Predictions of a model fitted to DFT for materials that may not exist (not simulated directly)

Q: What does ML-r²SCAN give for rhombohedral Ta<sub>2</sub>Ga<sub>2</sub>Fe<sub>2</sub>Co<sub>5</sub>Ni<sub>13</sub> in R3m?
A: The plasma energy ħω_p is 2.55 eV.

Q: What does ML-r²SCAN give for tetragonal Ca<sub>2</sub>MgNi<sub>3</sub>As<sub>4</sub> in P-4m2?
A: The ΔH<sub>f</sub> is -0.75 eV per atom.